Machine-learning estimates for real and hypothetical materials.

compound, functional, valence band offset ΔEv (positive if lower in the substrate) [eV]
SrF2(110) on a Mg2NF(001) substrate, ML-r2SCAN+rVV10 with HSE06 band edges, -5.02
SrF2(110) on a TiS2(0001) substrate, ML-r2SCAN+rVV10 with HSE06 band edges, -2.46
"Bi2O2Se(103) on a Zn2SnO4(001) [spinel (100)] substrate, lattice match 2", ML-r2SCAN+rVV10 with HSE06 band edges, 1.19
Fm-3m Na2Te(111) on C2/c Y2SiO5(20-1), ML-r2SCAN+rVV10 with HSE06 band edges, 2.50
Pm-3m CsCl(110) on Fm-3m CaS(100), ML-r2SCAN+rVV10 with HSE06 band edges, -2.20
MgSe2(100) on a Si(100) substrate, ML-r2SCAN+rVV10 with HSE06 band edges, -0.61
CaS(100) on a CsBr(100) substrate, ML-r2SCAN+rVV10 with HSE06 band edges, 1.82
ZnAl2Te4(001) on a CaCO3(0001) substrate, ML-r2SCAN+rVV10 with HSE06 band edges, 3.13